A fitted model's guesses for known or invented materials (not first-principles results).

According to ML-r2SCAN+rVV10, monoclinic C₄H₂₀N₄O₆P₂Mg (space group P2₁/c, monoclinic) has an estimated least direct gap of 5.58 eV. According to ML-r²SCAN, tetragonal Sn₂Sc₂Y₂C (space group I4/mmm, tetragonal) has a mean interband ε2 from 800 to 2500 nm of 19.8. At the ML-r2SCAN+rVV10 shifted to the HSE06 gap level, monoclinic AsHSeF₂ (space group P2₁/c, monoclinic) shows an efficiency of an ideal solar cell 0.5 μm thick by direct absorption of 0.6 %. At the ML-r²SCAN level, CaHf2Ga6 (space group P6/mmm) shows an interband ε2 (0.5 eV) of 26.1. According to ML-r²SCAN, melilite-type Be₂Tm₂GeO₇ has a largest longitudinal e of 0.25 C/m². At the ML-r²SCAN level, ZnLaCu2In4 (space group Amm2) shows a reflectance (dip in reflectance) of 61.5 %. At the ML-r2SCAN+U level, orthorhombic MnSiO₄ (space group Pmn2₁, orthorhombic) shows a lead of parallel spins over the best other order of -12 meV per magnetic atom. According to ML-r²SCAN, Mg5ZnGa (space group P4/mmm) has an interband ε2 (1.5 eV) of 37.5. According to ML-r²SCAN, orthorhombic Nd₂Si₃Al₉ (space group Cmcm, orthorhombic) has a sunlight absorbed by an opaque piece of 28.8 %. At the ML-r²SCAN level, hexagonal Ti₃Mg₁₀CaAs₆N₄ (space group P-6m2, hexagonal) shows a Poisson ratio of 0.231. At the ML-r²SCAN level, trigonal Pt₃O₂ (space group P-3, trigonal) shows an elastic constant (C12) of 176 GPa. According to ML-r2SCAN+rVV10 shifted to the HSE06 gap, trigonal Rb₃Sb₂Br₉ (space group P-3m1, trigonal) has an efficiency of an ideal solar cell 0.5 μm thick by direct absorption of 12.3 %.